Surrogate-model predictions

ML-predicted r²SCAN+rVV10 predicts that the tetragonal TiGa3 (112)/ZrSi2-type HfGe2 (010) interface has an interfacial work of separation of 2.8 J/m2. ML-predicted r²SCAN+rVV10 predicts that the cubic SrTiO3 (110)/tetragonal MgF2 (110) interface has an interfacial work of separation of 0.85 J/m2. ML-predicted r²SCAN+rVV10 gives the fcc Th (100)/cubic LaRu2 (110) interface an interfacial work of separation of 3.71 J/m2. ML-predicted r²SCAN+rVV10 predicts that the tetragonal AgLaOS (102)/cubic GeTe (100) interface has an interfacial work of separation of 0.97 J/m2.